According to ML-r2SCAN, FeCoRh4Ga2 (Pbam) has a ħω_p,min of 3.4 eV.
At the ML-r2SCAN+rVV10 level, NbGaSe4 (Pmn2_1) shows a ħω_p,min of 0.2 eV.